Rough figures, taken from calculations and perturbed at random

| formula | space group | case | method | remark | result |
|---|---|---|---|---|---|
| monoclinic HfO2 | - | Zr at a site normally held by Hf immediately neighbouring the In_Hf substitutional defect | approximate HSE06 | - | location of ε(0/-1) above the valence band edge 0.83 eV |
| monoclinic ZrO2 | P21/c | complex of N substituting for O and a single F atom replacing O at nearest-neighbour separation | approximate HSE06 | F_O–N_O(+6) may not be converged; F_O–N_O(+5) may not be converged | +6/+5 thermodynamic level (from VBM) 1.44 eV |
| HfZrO4 | Pc | F_O-Y_Zr complex, an ordered alloy | approximate HSE06 | - | ε(+1/0) above the valence band maximum 0.51 eV |
| 4H-SiC | - | complex of the carbon vacancy and a missing carbon atom | approximate HSE06 | - | transition level for -1/-2 relative to the VBM 3.81 eV |
| monoclinic Ga2O3 | - | N on O's site next to interstitial Li | approximate HSE06 | - | +2/+1 charge-state transition energy above the VBM 1.57 eV |
| wurtzite AlN | - | nearest-neighbor pair of Be replacing an Al atom and a B_Al substitution | approximate HSE06 | - | 0/-1 level, VBM-referenced 1.41 eV |
| bixbyite In2O3 | Ia-3 | Mg_In-V_In pair | approximate HSE06 | the host may rearrange around Mg_In–v_In(+1) | E(+1/0) − E_VBM 0.78 eV |
| Si2N2O | Cmc21 | carbon at a nitrogen site beside a B_Si substitution | approximate HSE06 | B_Si–C_N(+2) has rearranged away from the named sites; the host may rearrange around B_Si–C_N(+2); B_Si–C_N can rearrange into a lower defect | +2/0 level, VBM-referenced 0.77 eV |
| α-Al2O3 | - | 1NN complex of one Zr atom in place of a host Al atom with a single Ca atom replacing Al | approximate HSE06 | - | +1/0 level relative to the VBM 0.92 eV |
| wurtzite GaN | - | Fe_Ga substitutional defect paired with the Ga monovacancy at nearest-neighbour distance | approximate HSE06 | - | thermodynamic -1/-2 level above the valence band 2.08 eV |
| alpha-quartz SiO2 | P3221 | Ge occupying one Si site and a single Li interstitial on neighbouring sites | approximate HSE06 | - | transition level above valence band (+1/-1) 5.82 eV |
| hafnon, HfSiO4 | - | Si_Hf substitutional defect and a vacant O site side by side | approximate HSE06 | - | 0/-1 ionization level above the VBM 5.06 eV |
| zinc-blende GaAs | F-43m | nearest-neighbour configuration of Zn on the Ga sublattice and a vacancy on the Ga sublattice | approximate HSE06 | Zn_Ga–v_Ga(0) can rearrange into a lower defect; the host may rearrange around Zn_Ga–v_Ga(0); the host may rearrange around Zn_Ga–v_Ga(-1); Zn_Ga–v_Ga can rearrange into a lower defect | 0/-1 level, VBM-referenced 0.09 eV |
| diamond cubic Si | Fd-3m | Bi substituting for Si and the H_i defect side by side | approximate HSE06 | at or just beyond a band edge in HSE06 | location of ε(+2/0) above the valence band edge 0.26 eV |